interface between Hf(0001) and V-terminated A15-type V3Si(111); ML-r2SCAN+rVV10 (remark: this method failed a lab check); equilibrium contact angle: 25 degrees
interface between Cu3Au(111) and rock salt-type ZrN(110); ML-r2SCAN+rVV10 (remark: this method failed a lab check); equilibrium contact angle: 44 degrees